Values estimated by a neural network for possibly hypothetical materials (not simulated directly).

1. trigonal BaPdGa (P-3m1): ML-r2SCAN meta-GGA predicted electronic band gap 0.00 eV
2. hexagonal Ce3AuAl3Mg2 (P-62m): ML-r2SCAN meta-GGA predicted electronic band gap 0.00 eV
3. BaSr3CdBi6MoO17 (P-1): ML-r2SCAN meta-GGA predicted electronic band gap 2.46 eV
4. Rh2Sn3 (P63/mmc): ML-DFT (PBEsol) predicted electronic band gap 0.00 eV
5. Mn3Co (P3m1): ML-r2SCAN meta-GGA predicted electronic band gap 0.00 eV
6. CeFe3(SbO3)4 (R32): ML-r2SCAN+U predicted electronic band gap 1.11 eV
7. hexagonal Dy12Re5C15 (P-62m): ML-r2SCAN meta-GGA (remark: 4f levels left out) predicted electronic band gap 0.00 eV
8. tetragonal NpScO4 (P-42m): ML-r2SCAN meta-GGA predicted electronic band gap 0.76 eV
9. monoclinic IrV3Te8 (C2): ML-r2SCAN meta-GGA predicted electronic band gap 0.00 eV
10. orthorhombic DyInGe (Pnma): ML-r2SCAN meta-GGA (remark: 4f levels left out) predicted electronic band gap 0.00 eV
11. ScNb2GeN2 (P-3m1): ML-r2SCAN meta-GGA predicted electronic band gap 0.00 eV
12. tetragonal La2Ni2Sb (P4/mbm): ML-r2SCAN meta-GGA predicted electronic band gap 0.00 eV